# Output of a DFT surrogate (not first-principles results)

| formula | symmetry | functional | result |
|---|---|---|---|
| AsIr4O5 | I4/m | ML-r²SCAN+U | energetic preference for ferromagnetism over the lowest-lying alternative ordering -3 meV per magnetic atom |
| thallium(I) tetrachloroaluminate (TlAlCl4) | F222 | ML-DFT-HSE06 | electronic part of the polarisability (αel) 16.4 Å³ per formula unit |